* Ca<sub>4</sub>GeP<sub>4</sub> (space group P-43n, no. 218): ML-r²SCAN+rVV10 compressional wave velocity 6.12 km/s
* MgSe (space group R3m): ML-r²SCAN+rVV10 shifted to the HSE06 gap real part of the complex refractive index at 589 nm 2.17
* Y-Zr-In-Ga compound Y<sub>4</sub>Zr<sub>4</sub>In<sub>3</sub>Ga<sub>7</sub> (space group Pmm2, no. 25): ML-r²SCAN interband imaginary permittivity ε″ at 0.5 eV 47
* potassium lithium sulfide KLiS (space group P4/nmm, no. 129), (101)-oriented surface, from the bulk band edges: ML-HSE electron affinity 0.03 eV
* Ti<sub>7</sub>H<sub>7</sub>BiO<sub>3</sub>S (space group P-1, no. 2): ML-r²SCAN+rVV10 bulk modulus 80 GPa
* gadolinium beryllium copper boride Gd<sub>2</sub>Be<sub>3</sub>Cu<sub>7</sub>B<sub>9</sub> (space group P6/mmm, no. 191): ML-r²SCAN electronic density of states at the Fermi level N(E<sub>F</sub>) 0.182 per eV per atom
* potassium strontium molybdenum oxide K<sub>2</sub>SrMo<sub>2</sub>O<sub>8</sub> (space group R-3m, no. 166): ML-r²SCAN elastic stiffness constant C<sub>12</sub> 33 GPa
* zinc iron osmium sulfide ZnFe<sub>2</sub>OsS<sub>8</sub> (space group P-1, no. 2): ML-r²SCAN shifted to the HSE06 gap direct contribution to the absorption coefficient at 589 nm 7.5 per μm
* Nd<sub>3</sub>HgHf<sub>3</sub>SbO<sub>14</sub> (space group P3<sub>1</sub>21, no. 152), vacancy on the Sb sublattice, in the growth that favours it most: ML-r²SCAN with HSE06 band edges (remark: further charges may be stable) defect formation energy at the valence band maximum (q = -1) 8.67 eV
* GaNiWO6 (space group C2/c), at 300 K: ML-r²SCAN+U κ<sub>lat</sub> (grain size 100 nm) 3.70 W/(m·K)
* HfZr<sub>16</sub>In<sub>3</sub>Si<sub>3</sub>SnN<sub>8</sub> (space group P3m1, no. 156): ML-r²SCAN imaginary dielectric function ε<sub>2</sub>(633 nm) 20.3
* Sr4PdIn (space group C2/c): ML-r²SCAN CIE L* 80.4
* Sc-Ga-Sn compound Sc<sub>4</sub>Ga<sub>3</sub>Sn (space group Pmm2, no. 25): ML-r²SCAN largest intraband plasma frequency 3.91 eV
* Be2TeSe (space group R3m): ML-r²SCAN+rVV10 and r²SCAN maximum e<sub>31</sub>,f of a clamped film 0.279 C/m2
* YInSnSe4 (space group I-4): ML-r²SCAN+rVV10 vibrational free energy F<sub>vib</sub> at T = 100 K 13.5 meV per atom
* Sr3ZnO4 (space group R-3c): ML-r²SCAN+U shifted to the HSE06 gap birefringence value (Δn) at λ = 589 nm 0.035
* YInS3 (space group Cmc21): ML-r²SCAN+rVV10 and r²SCAN highest longitudinal-optic (LO) polar mode frequency 371 cm⁻¹
* LiTiP<sub>2</sub>O<sub>7</sub> (20-1) (space group P2<sub>1</sub>, no. 4): ML-r²SCAN direction-averaged surface stress (tensile positive) 0.38 N/m
* RbP<sub>3</sub>O<sub>8</sub> (space group P-3, no. 147): ML-r²SCAN+U and HSE06 highest longitudinal-optic (LO) polar mode frequency 1330 cm⁻¹
* tantalum molybdenum carbide TaMo<sub>2</sub>C<sub>2</sub> (space group F-43m, no. 216): ML-r²SCAN interband imaginary permittivity ε″ at 0.75 eV 44.4
* Mg2Pd3 (space group P4/nmm): ML-r²SCAN density of states at the Fermi level with spin-orbit coupling 0.278 per eV per atom
* CaGaBiFeO<sub>6</sub> (space group Pc, no. 7): ML-r²SCAN+U electronic density of states at the Fermi level N(E<sub>F</sub>) 0.0699 per eV per atom
* CaAsO<sub>3</sub> (space group C2, no. 5): ML-r²SCAN electron polaron binding energy E<sub>p</sub> 243 meV
* Ce-Y-In compound CeYIn (space group P-62m, no. 189): ML-r²SCAN elastic stiffness constant C<sub>11</sub> 74 GPa
* titanium cobalt silver sulfide Ti<sub>2</sub>CoAgS<sub>5</sub> (space group C2/m, no. 12): ML-r²SCAN saturation magnetic polarisation J<sub>s</sub> 0.005 T
* junction between AlP and In<sub>0.0625</sub>Ga<sub>0.9375</sub>P<sub>0.75</sub>Sb<sub>0.25</sub> grown on Ge(001): ML-HSE06 with spin–orbit coupling estimated bandgap of the second layer 1.48 eV
* Ti-La-Rh compound TiLa<sub>2</sub>Rh<sub>6</sub> (space group P6/mmm, no. 191): ML-r²SCAN ρ<sub>calc</sub> 9.7 g/cm3
* La<sub>2</sub>YZn<sub>6</sub>Cd<sub>3</sub>Se<sub>27</sub> (space group Amm2, no. 38): ML-r²SCAN R at λ = 450 nm 27.7 %
* potassium praseodymium telluride KPrTe<sub>4</sub> (space group P4/nbm, no. 125), at 300 K: ML-r²SCAN+rVV10 C<sub>V</sub> 1.15 MJ/(m³ K)
* La2Co (space group R-3m): ML-r²SCAN θ<sub>Debye</sub> 135 K
* Y-Ni-Cu-In compound Y<sub>2</sub>NiCuIn<sub>4</sub> (space group Amm2, no. 38): ML-r²SCAN bandwidth of hyperbolic dispersion 0.000 eV
* Ca-Rh-Pt-Al compound CaRhPtAl<sub>2</sub> (space group I-43m, no. 217): ML-r²SCAN electronic density of states at the Fermi level N(E<sub>F</sub>) 0.375 per eV per atom